crystal  symmetry  method  refractive index at 589 nm
AuNi2O6Te  P1  ML-r2SCAN+U shifted to the HSE06 gap  2.7